Machine-learning estimates, not calculations

Q: What does surrogate r²SCAN+rVV10 give for tetragonal ZnSnAs2(100) on a cubic RbMnF3(100) substrate?
A: The ideal work of separation (W_sep) is 0.8 J m⁻².

Q: What does surrogate r²SCAN+rVV10 give for orthorhombic RuAs2(101) on a cubic TbNiSb(100) substrate?
A: The ideal work of separation (W_sep) is 2.4 J m⁻².

Task: estimate the surrogate r²SCAN+rVV10 result for cubic HgF2(110) on an orthorhombic Bi2S3(100) substrate.
Answer: ideal work of separation (W_sep) 0.8 J m⁻²

Q: What does surrogate r²SCAN+rVV10 give for tetragonal BiOF(001) on a cubic BaSnO3(100) substrate?
A: The ideal work of separation (W_sep) is 0.7 J m⁻².

Task: estimate the surrogate r²SCAN+rVV10 result for oP10-CrB4(001) on a cubic YH2(111) substrate.
Answer: ideal work of separation (W_sep) 2.4 J m⁻²

Q: What does surrogate r²SCAN+rVV10 give for P6/mmm TaB2(10-11) on I-42d AgInS2(101) (remark: this method failed a lab check: work of separation)?
A: The ideal work of separation (W_sep) is 1.1 J m⁻².

Q: What does surrogate r²SCAN+rVV10 give for α-GaF3(10-14) on a cubic ZnSe(110) substrate?
A: The ideal work of separation (W_sep) is 0.7 J m⁻².

Q: What does surrogate r²SCAN+rVV10 give for α-Al(100) on a cubic Mg2Ge(110) substrate (remark: this method failed a lab check: work of separation)?
A: The ideal work of separation (W_sep) is 1.3 J m⁻².